These calculated values have been blurred a little, so none is exact.

The short answer is that the approximate DFT-r2SCAN minimum energy found with respect to the nearest pair for charge +1 and defect–defect distance 3.53 Å for the In_Ga–F_O complex in β-Ga2O3 (C2/m, No. 12) is -0.1 eV.
The value we adopt for the approximate DFT-r2SCAN minimum energy found with respect to the nearest pair for charge -1 and defect–defect distance 3.73 Å of the Zn_Ga–As_N complex in wurtzite GaN (remark: As_N–Zn_Ga can rearrange into a lower defect) is 0.00 eV.
When Cl on O's site next to Hf on Ga's site in β-Ga2O3 (C2/m) is treated with approximate DFT-r2SCAN, the minimum energy found with respect to the nearest pair for charge +2 and defect–defect distance 3.53 Å is -0.68 eV.
If you need the minimum energy found with respect to the nearest pair for charge 0 and defect–defect distance 4.52 Å for the La_Hf–F_O complex in m-HfO2, approximate DFT-r2SCAN gives about 0.2 eV.
In this work, the minimum energy found with respect to the nearest pair for charge -3 and defect–defect distance 4.5 Å for In on Ga's site next to a vacancy of Ga in wurtzite GaN (P63mc) (remark: In_Ga–v_Ga can rearrange into a lower defect) at the approximate DFT-r2SCAN level is -0.2 eV.
For the minimum energy found with respect to the nearest pair for charge -2 and defect–defect distance 4.6 Å of the N_O–La_Hf complex in monoclinic HfO2 (P2_1/c, No. 14), approximate DFT-r2SCAN yields about -0.3 eV.
Estimated minimum energy found with respect to the nearest pair for charge +3 and defect–defect distance 3.56 Å for P on C's site next to S on C's site in C (Fd-3m) (remark: P_C–S_C(+3) may not be converged) (approximate DFT-r2SCAN): about -2.02 eV.
